{"compound": "Ca₆Ge₃Sb₂Au₉", "space_group": "Pm", "method": "ML-r2SCAN meta-GGA", "density of states at the Fermi level [per eV per atom]": 0.289}